Estimated by a model fitted to DFT

compound & method & remark & work of separation [J/m²] \\
\hline
orthorhombic potassium cuprate(III) (010) on a cubic thallium chloride (100) substrate & estimated r²SCAN+rVV10 & - & 0.49 \\
B-terminated aluminium diboride-structured zirconium diboride (0001)–iron (110) interface & estimated r²SCAN+rVV10 & this method has passed no lab check, and failed one on pairs that react & 5.28 \\
hexagonal LiPd (0001) on an orthorhombic TlAgTe (001) substrate & estimated r²SCAN+rVV10 & this method failed a lab check: work of separation & 1.45 \\
cubic Co$_2$FeSi (110) on a tetragonal tin (100) substrate & estimated r²SCAN+rVV10 & - & 2.32 \\
tetragonal iridium oxide (101) on a rhombohedral arsenic (0001) substrate & estimated r²SCAN+rVV10 & - & 1.19 \\
orthorhombic zirconium digermanide (001) on a tetragonal hafnium germanate (103) substrate & estimated r²SCAN+rVV10 & this method failed a lab check: work of separation & 1.68 \\
monoclinic titanium trisulfide (001) on a monoclinic indium tantalate (010) substrate & estimated r²SCAN+rVV10 & - & 0.35 \\
hexagonal tungsten carbide (10-10) on a cubic sodium bromide (100) substrate & estimated r²SCAN+rVV10 & this method failed a lab check: work of separation & 0.33 \\
orthorhombic Pd$_7$Se$_4$ (110) on an orthorhombic SrSn (111) substrate & estimated r²SCAN+rVV10 & - & 1.9 \\
Pm-3m ThRh3(110) on Cmcm TaB(010) & estimated r²SCAN+rVV10 & - & 5.72 \\
B-terminated aluminium diboride-structured titanium diboride (0001)–platinum (001) interface & estimated r²SCAN+rVV10 & this method has passed no lab check, and failed one on pairs that react & 5.07 \\
cubic ZrRh$_3$ (111) on a hexagonal tungsten mononitride (10-10) substrate & estimated r²SCAN+rVV10 & - & 3 \\
orthorhombic Cu$_3$Al (001) on a cubic radium (110) substrate & estimated r²SCAN+rVV10 & - & 1.81 \\
Cmcm TiSi2(010) on Pa-3 PdAs2(110) & estimated r²SCAN+rVV10 & - & 2.35 \\
cubic LaMg$_3$ (111) on a titanium dioxide (100) [P4$_2$/mnm] substrate & estimated r²SCAN+rVV10 & this method failed a lab check: work of separation & 1.95 \\
P41212 TeO2(101) on I41/amd YPO4(110) & estimated r²SCAN+rVV10 & - & 0.56 \\
hexagonal titanium monoselenide (10-10) on a tetragonal tungsten disilicide (001) substrate & estimated r²SCAN+rVV10 & - & 1.49 \\
B-terminated aluminium diboride-structured tantalum diboride (0001)–ruthenium aluminide (110) interface & estimated r²SCAN+rVV10 & this method has passed no lab check, and failed one on pairs that react & 4.07 \\
Pm-3m CsPbF3(100) on Fm-3m CdO(100) & estimated r²SCAN+rVV10 & - & 0.6 \\
CrB-structured niobium monoboride (010)–iridium (001) interface & estimated r²SCAN+rVV10 & this method has passed no lab check, and failed one on pairs that react & 5.87 \\
hexagonal chromium antimonide (10-10) on a trigonal barium magnesium niobate (11-20) substrate & estimated r²SCAN+rVV10 & this method failed a lab check: work of separation & 1 \\
cubic magnesium scandium sulfide (110) on a monoclinic hafnium triselenide (001) substrate & estimated r²SCAN+rVV10 & - & 0.25 \\
cubic magnesium oxide (100) on an orthorhombic calcium zirconate (100) substrate & estimated r²SCAN+rVV10 & - & 0.76 \\
orthorhombic copper zinc silicon sulfide (110) on an orthorhombic silver sulfate (001) substrate & estimated r²SCAN+rVV10 & - & 0.65 \\